Crystal; Symmetry; Method; Free-carrier plasma frequency [eV]
ScRh2BGe; P3m1; ML-r2SCAN; 4.37
In1 Y5; No. 123; ML-r2SCAN; 2.40
Hf1 Ir1 Ru1 Zr1; No. 216; ML-r2SCAN; 5.41
Ni2 Sc1 Te2; No. 194; ML-r2SCAN+rVV10; 3.22